# Predictions of a model fitted to DFT for real and hypothetical materials

Task: estimate the ML-DFT (r2SCAN) result for a (100) slab of Zn₈Al [No. 139].
Answer: E_surf 0.8 J m⁻²

Q: What does ML-DFT (r2SCAN) give for a (121) slab of Ca₄Pd₃Ag [No. 25]?
A: The E_surf is 0.8 J m⁻².

Q: What does ML-r2SCAN+rVV10 give for the (001) surface of Ga3Te2Se2 [C2/m]?
A: The E_surf is 0.2 J m⁻².

Q: What does ML-r2SCAN+rVV10 give for the (0001) surface of Si5O(PO4)6 [R-3]?
A: The E_surf is 1.5 J m⁻².